Estimates, from a fitted model

# ML-estimated bulk modulus [GPa]; ML-estimated total thermal conductivity [W/(m K)]; ML-estimated Young's modulus [gigapascals]; ML-estimated highest optical mode frequency [cm⁻¹]; ML-estimated Debye temperature [kelvin]
Mg0.997Al1.99Cr0.01Zn0.003O4 200 13.7 290 775 871
Nb3F7 74 2.71 90 592 354
Sc0.85Ta0.15Pd 127 28.6 120 242 278
Ni2C 218 26.5 190 740 448
triclinic Ta2As4S13 (P-1) 16.8 1.90 32 457 204
CsAgCl0.4Br1.6 18.4 0.252 18 190 121
RbBeF3 22.0 2.07 31 813 266
MgAl3H11 24.1 6.8 42 2040 527
Hf3V2Ga3 140 4.97 200 293 346
Rb2Lu2Al2TeO10 124 1.81 160 824 427
Nb2Hf 140 17.2 75 218 185
LaRu 84 26.3 66 233 177
Be0.92Si0.08H2 26.3 9.3 52 2188 660
trigonal Ti6Nb (P-31m) 108 13.7 120 270 346
CsMgNb 15.0 5.4 23 279 143
Al2.01SiO4.43F1.1H0.9 124 6.5 210 1950 760
CsEuCu4As4 48.0 7.1 57 235 200
Ba2B4S13 25.0 1.65 34 864 247
lanthanum difluoride 80 13.8 90 338 312
Gd0.02Tm0.98 45.8 10.5 72 136 195
Sm15Gd22 36.4 6.3 51 120 165
orthorhombic TbYO3 (Pnma) 153 2.44 190 621 453
cubic LaGaSe3 (Pm-3m) 63 0.97 71 242 237
DyCdAl 72 6.9 120 255 299